These calculated values have been blurred a little, so none is exact

Compound	Symmetry	System	Functional	Remark	Result
AlN	-	Zn–O defect pair (Zn_Al–O_N)	approximate HSE06	-	pairing energy (positive = bound) for (O_N-Zn_Al)^0 formed from O_N^+1 + Zn_Al^-1 1.43 eV
monoclinic ZrO2	-	Y–Cl defect pair (Y_Zr–Cl_O)	approximate HSE06	the host may rearrange around Cl_O–Y_Zr(+2)	(+4/+2) defect level above the top of the valence band 0.31 eV
rutile GeO2	P42/mnm	N on O's site next to N on O's site	approximate HSE06	-	pairing energy (positive = bound) for (N_O-N_O)^-2 formed from N_O^-1 + N_O^-1 -0.3 eV
MgO	-	interstitial C (C_i) diffusion, q=+4	approximate r²SCAN	-	migration barrier in all three dimensions 2.7 eV
3C-SiC	No. 216	interstitial Hf (Hf_i) diffusion, q=+4	approximate r²SCAN	-	migration barrier in all three dimensions 2.84 eV
cubic Sc2O3	No. 206	Mg–Mg defect pair (Mg_Sc–Mg_Sc)	approximate HSE06	the host may rearrange around Mg_Sc–Mg_Sc(+1); the host may rearrange around Mg_Sc(+1)	pairing energy (positive = bound) for (Mg_Sc-Mg_Sc)^+1 formed from Mg_Sc^0 + Mg_Sc^+1 1.2 eV
Si	-	C–Bi defect pair (C_i–Bi_Si)	approximate HSE06	the host may rearrange around Bi_Si–C_i(0); the host may rearrange around Bi_Si–C_i(-1)	(0/−1) defect level above the top of the valence band 1.12 eV
beta-Si3N4	P63/m	P on Si's site next to Ti on Si's site	approximate HSE06	-	pairing energy (positive = bound) for (P_Si-Ti_Si)^-2 formed from P_Si^-1 + Ti_Si^-1 0.43 eV